ML-r²SCAN with HSE06 band edges gives F on Se's site in AcInSe2 (space group I41/amd) (in the growth that favours it most) (remark: further charges may be stable) a formation energy with Fermi level in mid gap of 1.34 eV.
an ML model of the study of a defect (r²SCAN, against HSE06's band edges) predicts that an interstitial zinc atom in tetragonal Ac1 As1 Ba2 O8 Zr3 (space group P4/nmm, No. 129) (remark: further charges may be stable) has a defect's formation energy in mid-gap, under the growth that favours it of 2.76 eV.
ML-r²SCAN with HSE06 band edges gives an interstitial hydrogen atom in tetragonal O7 Ti2 Zn3 (space group I4/mmm, No. 139) (in the growth regime where the defect forms most readily) (remark: further charges may be stable) a formation energy with Fermi level in mid gap of -0.08 eV.
ML-r²SCAN with HSE06 band edges predicts that Hf on U's site in K2UO4 (space group I4/mmm) (in the growth that favours it most) (remark: further charges may be stable) has a formation energy with Fermi level in mid gap of 1.67 eV.
ML-r²SCAN+rVV10 with HSE06 band edges gives phosphorus replacing sulfur in hexagonal Cd1 S1 (space group P6_3mc, No. 186) (in the growth regime where the defect forms most readily) (remark: further charges may be stable) a formation energy with Fermi level in mid gap of 1.16 eV.
ML-r²SCAN with HSE06 band edges predicts that the nitrogen vacancy in triclinic C24H22CuN4O8 (space group P-1, No. 2) (in the growth regime where the defect forms most readily) (remark: further charges may be stable) has a formation energy with Fermi level in mid gap of 1.88 eV.
ML-r²SCAN with HSE06 band edges gives an interstitial hydrogen atom in rhombohedral Hf1 Nb3 O6 (space group R-3, No. 148) (in the growth regime where the defect forms most readily) (remark: further charges may be stable) a formation energy with Fermi level in mid gap of 0.87 eV.
ML-r²SCAN with HSE06 band edges predicts that an interstitial hydrogen atom in enstatite (MgSiO3) (in the growth regime where the defect forms most readily) (remark: further charges may be stable) has a formation energy with Fermi level in mid gap of 1.29 eV.
ML-r²SCAN+rVV10 with HSE06 band edges gives F on S's site in CuSbS2 (space group Pnma) (in the growth that favours it most) (remark: further charges may be stable) a formation energy with Fermi level in mid gap of 1.19 eV.
ML-r²SCAN with HSE06 band edges gives the selenium vacancy in orthorhombic Ni3 Se8 Ta2 (space group Pbam, No. 55) (in the growth regime where the defect forms most readily) (remark: further charges may be stable) a formation energy with Fermi level in mid gap of 1.39 eV.
ML-r²SCAN+rVV10 with HSE06 band edges predicts that potassium replacing selenium in orthorhombic Ge1 Se4 Sr2 (space group Ama2, No. 40) (in the growth regime where the defect forms most readily) (remark: further charges may be stable) has a formation energy with Fermi level in mid gap of 2.18 eV.
ML-r²SCAN with HSE06 band edges gives an oxygen interstitial in tetragonal Ca2 O1 S1 (space group P-4m2, No. 115) (in the growth regime where the defect forms most readily) (remark: further charges may be stable) a formation energy with Fermi level in mid gap of 1.30 eV.
an ML model of the study of a defect (r²SCAN, against HSE06's band edges) gives an interstitial nitrogen atom in cubic Ca6 O1 Sn2 (space group Fm-3m, No. 225) (remark: further charges may be stable) a defect's formation energy in mid-gap, under the growth that favours it of 0.60 eV.
ML-r²SCAN with HSE06 band edges gives palladium replacing oxygen in orthorhombic ordered Cd0.75Zn0.25O (space group Pmn2_1, No. 31) (in the growth regime where the defect forms most readily) (remark: further charges may be stable) a formation energy with Fermi level in mid gap of 1.39 eV.
ML-r²SCAN+rVV10 with HSE06 band edges predicts that germanium replacing gallium in tetragonal As2 Cu1 Ga3 Te2 (space group P-4m2, No. 115) (in the growth regime where the defect forms most readily) (remark: further charges may be stable) has a formation energy with Fermi level in mid gap of 0.72 eV.
ML-r²SCAN with HSE06 band edges gives interstitial H in WO3 (space group Pna21) (in the growth that favours it most) (remark: further charges may be stable) a formation energy with Fermi level in mid gap of -0.91 eV.